Estimates, from a fitted model

Columns: ML-estimated bulk modulus [GPa]; ML-estimated highest phonon frequency [cm⁻¹]; ML-estimated linear thermal expansion coefficient [10⁻⁶/K]
CaZnSi (P6_3/mmc): 59 326 15.1
zinc metaborate: 195 1142 5.7
Zn2FeH6: 73 1967 22.4
YTe2: 61 170 14.6
NaCr4InO8: 179 703 8.5
Rb2Ti3Mn3FeO14: 107 834 8.8
NiSn2: 96 179 16.0
LaSb12Co4: 92 250 11.5
Sr3SiSe: 36.5 263 14.7
KSe3: 15.7 254 32.5
KYV4S12: 31.7 492 16.2
MnNSn: 80 548 15.8
Ho2Si4CAs6: 68 619 7.7
Ba2CaTl2(ZnO4)2: 103 605 12.0
LaVSe2O8: 59 933 12.5
Sr2Co12As7: 128 311 14.5
CaLa2Yb2O7: 129 644 10.0
NaGaS2: 36.0 386 16.4
CsBO3: 23.5 1424 32.4
GdAsSb: 65 210 13.0
AsAgPbSe4: 26.4 267 17.7
Ca0.24Mg0.987Fe0.01Mn0.002C2.761O6 (R-3): 64 1761 12.4
RbSrSbO4: 70 741 13.9
CuHoYO: 89 410 12.6
ZrBi2O5: 83 727 9.7
La0.98B0.02Au1.9: 79 163 14.4
RbLiH2WO5: 27.7 2166 24.1
Ta4Nb5: 178 207 7.0
Al2V3FeO: 178 541 10.6
Fe(Mo3Se4)2 (R-3): 65 314 13.9
Rb5Ge3: 15.0 204 36.0
Sm3Sn2Al3: 69 301 13.3